Formula & Symmetry & Functional & Remark & Result \\
\hline
amorphous Ti49Nb44Al7 oxide & - & ML-r2SCAN+rVV10 & a learned potential made the glass & tensile modulus 95 GPa \\
YReCoSi₂ & No. 129 & ML-r2SCAN & - & unscreened plasma frequency 3.27 eV \\